# Values estimated by a neural network

According to ML-r²SCAN+U, La₂CoAlO₆ (R3̄, #148) has an ε_ionic of 19.
According to ML-DFT (r2SCAN), Ba2Sc2SiS6 (P21) has an ε_ionic of 10.